ML-r2SCAN on a learned potential's paths predicts that C migration by the vacancy mechanism in B21C2 in C2/m (path: the easiest) has a migration energy barrier of 3.0 eV.
ML-HSE06 on a learned potential's paths gives interstitial Ga (Gaᵢ) diffusion in Ga₂MnSiSe₄ in Pmn2₁ (ion charge: 1, path: the easiest) a migration energy barrier of 0.6 eV.
ML-r2SCAN on a learned potential's paths predicts that Sn migration by the vacancy mechanism in Ti2Ni2Sn in P42/mnm (path: the easiest) has a migration energy barrier of 1.5 eV.
ML-HSE06 on a learned potential's paths gives interstitial Zn (Znᵢ) diffusion in ZnO in Fm-3m (ion charge: 2, path: the easiest) a migration energy barrier of 0.2 eV.